Ti2Si15C16 (space group P-6m2) by ML-r2SCAN => Poisson ratio 0.189
Hf4Mo3Mn5 (space group P-6m2) by ML-r2SCAN => Poisson ratio 0.253
Y4Ca3 (space group I4/mmm) by ML-r2SCAN => Poisson ratio 0.254
Bi4Ir3 (space group P1) by ML-r2SCAN => Poisson ratio 0.352